Neural-network predictions (not calculations):

[ML-HSE] F6FePoSr (C2, monoclinic): predicted bandgap = 2.37 eV
[ML-HSE] FeLiO4 (P42/n, tetragonal): predicted bandgap = 2.93 eV
[ML-GW (G0W0@HSE06)] Al15As15BeSe (Cm, monoclinic): predicted bandgap = 2.70 eV
[ML-HSE] Ra2Sr2Ge3PbN8 (Pmn21): predicted bandgap = 2.13 eV
[ML-HSE] (Si4H6O2N2)(Si2H2O4)·2H2O (P-1, triclinic): predicted bandgap = 6.35 eV
[ML-HSE] K2Co3O6(O2) (I-42m): predicted bandgap = 2.11 eV
[ML-HSE] RbCoCr2O8 (P-1): predicted bandgap = 3.00 eV
[ML-HSE] Ba2Se3 (C2/m, monoclinic): predicted bandgap = 2.06 eV
[ML-HSE06+D3] GeSb3As6 (R3m): predicted bandgap = 0.00 eV
[ML-HSE06 with spin-orbit coupling] Bi7Ge2Sr6Zn (I222, orthorhombic): predicted bandgap = 0.00 eV
[ML-HSE] CeCuF2S2 (P21/m, monoclinic): predicted bandgap = 0.31 eV
[ML-HSE] BaGaLa3MgO8 (Amm2, orthorhombic): predicted bandgap = 4.28 eV
[ML-HSE] C10H16N2O8 (P-1): predicted bandgap = 4.65 eV
[ML-HSE] Zr3AlN (Cmcm): predicted bandgap = 0.00 eV
[ML-HSE] C4H6S3 (P21/c, monoclinic): predicted bandgap = 3.65 eV
[ML-HSE] YV3O9 (C2221): predicted bandgap = 4.13 eV